At the ML-r²SCAN level, Ta<sub>5</sub>Nb<sub>6</sub>Fe<sub>9</sub>PdRu<sub>9</sub> [P6<sub>3</sub>/mmc] shows a formation energy of -0.20 eV/atom.